crystalline NbVC₂/a-SiO₂ was studied in ML-DFT-r2SCAN (remark: a learned potential made the glass), where its unrelaxed work of separation equals 0.66 J/m².
Within ML-r2SCAN+rVV10, Pm-3m YPt3(110) on R-3c Al2O3(11-23) (remark: this method failed a lab check) is found to have a work of separation of 2.18 J/m².